Learned estimates of DFT results (not simulated directly):

Calculations on the (010) surface of Ca3PtCu3 [C2/m] with ML-DFT-r2SCAN yield a surface energy γ of 0.85 J m-2.

With ML-r²SCAN with HSE06 band edges, we obtain for a ZrCo contact to GaN(0001) (remark: this method failed a lab check) an n-SBH of 0.66 eV.

Calculations on the (221) surface of Ir3Cd2B [P4132] with ML-DFT-r2SCAN yield an adsorption energy of H2O calculated with the r²SCAN functional of -0.82 eV.

With ML-r²SCAN with HSE06 band edges, we obtain for Lu5Si3 on AlN(000-1) (remark: this method failed a lab check) an n-SBH of 2.28 eV.

With ML-DFT-r2SCAN, we obtain for the (001) surface of La10Fe3SiN8 [I-4] a workfunction of 2.17 eV.

Calculations on C migration by the interstitial mechanism in Ta3C2 [P63mc] (path: the easiest) with ML-r²SCAN on a learned potential's paths yield a migration energy barrier of 1.68 eV.

Calculations on Pt4Mn [Im-3m] with ML-r²SCAN+rVV10 yield a K0 of 243 GPa.

With ML-r²SCANh, we obtain for In2S5 [P21212] an electronic dielectric constant of 5.88.

With ML-DFT-r2SCAN, we obtain for a (21-30) slab of Pt6Sr2Ge3 [P-62m] a workfunction of 3.76 eV.

Calculations on LiBiSb2O6 [R-3m] (at 300 K) with ML-r²SCAN+rVV10 yield a lattice thermal conductivity without isotope scattering of 2.37 W/m-K.

Calculations on a-(MgO)0.55(TiO2)0.32(SiO2)0.13 with an ML model of a learned potential yield a density (d) of 3.44 g cm⁻³.

With ML-DFT-r2SCAN, we obtain for a (10-2) slab of Al4LaSi3 [P-1] an adsorption energy of HCOO calculated with the r²SCAN functional of -2.80 eV.